Estimated by a model fitted to DFT

zinc-blende GaP, substitutional C on the Ga sublattice paired with a Cl atom occupying a P site by estimated HSE06 => neutral-state association energy 1.93 eV
quartz-type GeO2, substitutional N on the O site paired with the F_i defect at nearest-neighbour distance by ML-estimated HSE06 => binding energy evaluated at the host's own trapped hole's level 2.06 eV
diamond, Fe in interstitial configuration, q = +1 by ML-estimated r2SCAN => long-range migration barrier 1.21 eV
BeO, Mo_i^+2, wurtzite by surrogate r2SCAN => migration barrier 2.24 eV
ferroelectric orthorhombic HfO2, W_Hf-Ni_i pair by ML-estimated HSE06 => reaction energy gain for W_Hf(-4) + Ni_i(-2) → W_Hf–Ni_i(-6) 0.6 eV
hexagonal La2O3, C on the La sublattice in the first coordination shell of substitutional Ni on the La site by surrogate HSE06 => pair binding energy (C_La(+1) + Ni_La(-2) → C_La–Ni_La(-1)) 0.95 eV
α-quartz SiO2, Cu interstitial in the first coordination shell of one O atom in place of a host Si atom by ML-predicted HSE06 => binding energy in the neutral charge state 5.34 eV
β-gallia, vanadium diffusing interstitially, q=+2 by ML-estimated hybrid DFT (HSE06) => migration barrier 0.98 eV
zinc-blende ZnSe, Mn on Zn's site next to a vacancy of Se by ML-estimated HSE06 (remark: shallow levels aren't counted) => +2/+1 thermodynamic level (from VBM) 1.05 eV
α-Al2O3, nearest-neighbour pair of an extra Mn atom between lattice sites and an interstitial Cl atom by estimated HSE06 => association energy for Cl_i(+1) + Mn_i(+2) → Cl_i–Mn_i(+3) -0.14 eV
cassiterite (SnO2), nearest-neighbor pair of a hydrogen atom at an interstitial site and beryllium in place of one tin atom by ML-HSE06 => binding energy of the pair in charge state -1 1.72 eV
wurtzite GaN (space group P63mc), Mn on Ga's site next to interstitial Cu by surrogate HSE06 => neutral complex dissociation energy 2.65 eV
monoclinic ZrO2 (space group P21/c), As_O substitution next to an O_i interstitial by ML-HSE06 (remark: shallow levels aren't counted) => (+1/-1) level measured from the valence band maximum 3.2 eV
ZnS (space group F-43m), migration of interstitial germanium, zinc-blende, charge +1 by ML-estimated r2SCAN => migration energy 0.68 eV
aluminum nitride, Ca-on-Al substitution adjacent to vanadium at an interstitial site by ML-predicted HSE06 (remark: shallow levels aren't counted) => E_CBM - E(0/−) 0.89 eV
SiC (space group F-43m), vacancy-mediated Re diffusion, 3C, on Si's site, paired with a vacancy of Si, charge -1 by surrogate HSE06 => diffusion barrier 4.52 eV